Surrogate-model predictions

monoclinic HfO2 (P21/c), Na on Hf's site next to Nb on Hf's site
functional: ML-predicted HSE
Eb (energy cost of separating the pair) for Na_Hf⁻³ + Nb_Hf⁻¹ -> (Na_Hf–Nb_Hf)⁻⁴: -0.58 eV